Surrogate-model predictions

1. NaI(110) (Fm3̄m) covered by W₂C(111) (Pbcn): surrogate r²SCAN+rVV10 (remark: this method failed a lab check: work of separation) work of separation 0.9 J/m²
2. CoGa(110) (Pm3̄m) covered by ZrTe₅(010) (Cmcm): surrogate r²SCAN+rVV10 work of separation 0.92 J/m²
3. P4/nmm ZrSiSe(001) on P4132 Ta3Al2C(100): surrogate r²SCAN+rVV10 work of separation 1.56 J/m²
4. HgCdTe₂(100) (P4̄m2) [zincblende (110)] covered by Ti₃AlN(110) (Pm3̄m): surrogate r²SCAN+rVV10 (remark: this method failed a lab check: work of separation) work of separation 2.37 J/m²
5. Fe₃Al₂Si₃(001) (P1̄) covered by MnSb(101̄1) (P6₃/mmc): surrogate r²SCAN+rVV10 (remark: this method failed a lab check: work of separation) work of separation 2.54 J/m²
6. ZnS(110) (F4̄3m) covered by CuS(0001) (P6₃/mmc): surrogate r²SCAN+rVV10 (remark: this method failed a lab check: work of separation) work of separation 0.56 J/m²
7. Fd-3m MgCu2(110) on P41212 SiO2(100): surrogate r²SCAN+rVV10 (remark: this method failed a lab check: work of separation) work of separation 2.82 J/m²
8. ZrCoBi(110) (F4̄3m) covered by GeTe(100) (Fm3̄m): surrogate r²SCAN+rVV10 work of separation 1.57 J/m²
9. SrMg₂Sb₂(0001) (P3̄m1) covered by CoGa(111) (Pm3̄m): surrogate r²SCAN+rVV10 (remark: this method failed a lab check: work of separation) work of separation 2.11 J/m²
10. Ga₂O₃(100) (C2/m) covered by ZnGa₂Te₄(100) (I4̄): surrogate r²SCAN+rVV10 work of separation 0.2 J/m²
11. Fd-3m ZnGa2O4(111) on P63/mmc CuAlO2(11-20): surrogate r²SCAN+rVV10 work of separation 1.92 J/m²
12. R-3m NaScO2(0001) on P63/mmc K3Bi(0001): surrogate r²SCAN+rVV10 work of separation 1.16 J/m²
13. Pm-3m TmAu(110) on Pnma Ru4Si3(010): surrogate r²SCAN+rVV10 work of separation 3.26 J/m²
14. P213 CoSi(111) on I41/amd TiO2(101): surrogate r²SCAN+rVV10 (remark: this method failed a lab check: work of separation) work of separation 1.34 J/m²
15. SrHfO₃(101) (Pnma) covered by SrNbO₃(010) (Pnma): surrogate r²SCAN+rVV10 (remark: this method failed a lab check: work of separation) work of separation 2.95 J/m²
16. Pa-3 PdSb2(100) on P6/mmm SrPd5(0001): surrogate r²SCAN+rVV10 work of separation 2.68 J/m²
17. Ba₂ZrS₄(001) (I4/mmm) covered by MnPt(001) (P4/mmm): surrogate r²SCAN+rVV10 (remark: this method failed a lab check: work of separation) work of separation 1.23 J/m²
18. HfSi(001) (Pnma) covered by LiPd(0001) (P6̄m2): surrogate r²SCAN+rVV10 work of separation 3.58 J/m²
19. Pb(100) (Fm3̄m) covered by DyH₂(111) (Fm3̄m): surrogate r²SCAN+rVV10 work of separation 0.95 J/m²
20. Rh(001) on Li2SiO3(100) (lithium metasilicate structure): surrogate r²SCAN+rVV10 (remark: this method failed a lab check: a work of adhesion's change between two substrates) work of separation 0.75 J/m²
21. HfO₂(010) (Pbca) covered by Nb₅Se₄(100) (I4/m): surrogate r²SCAN+rVV10 (remark: this method failed a lab check: work of separation) work of separation 0.37 J/m²
22. PtSn₂(110) (Fm3̄m) covered by Ti₂AlC(0001) (P6₃/mmc): surrogate r²SCAN+rVV10 work of separation 3.47 J/m²
23. TeO₃(101̄1) (R3̄c) covered by Cu(111) (Fm3̄m): surrogate r²SCAN+rVV10 (remark: this method failed a lab check: work of separation) work of separation 2.99 J/m²
24. Cr(110) in contact with SiC(112̄0) (4H structure): surrogate r²SCAN+rVV10 (remark: this method failed its lab check) work of separation 3.76 J/m²